Surrogate-model predictions for known or invented materials:

Compound  Space group  Case  Functional  Remark  Result
In4GaI5  I4/m  -  ML-r²SCAN+rVV10  -  ΔEf -0.5 eV/atom
Zr2InN  P63/mmc  neutral N vacancy, N-rich  ML-DFT-PBEsol  -  formation energy 4.6 eV
Sr2CaPd3Bi4  P-4m2  -  ML-r²SCAN+rVV10  -  bulk modulus K 61 GPa
amorphous As19Ge12Si5Se55Te9  -  -  ML-hybrid DFT (HSE06)  a learned potential made the glass  predicted band gap (tail states excluded) 2.2 eV